Neural-network predictions for materials that may not exist.

compound  symmetry  theory  result
C11H9N5O  P21  ML-r²SCAN+rVV10 shifted to the HSE06 gap  refractive index at long wavelengths 1.8
C6H12CuIr2O8  I4/mmm  ML-r²SCAN+rVV10 shifted to the HSE06 gap  Abbe number 28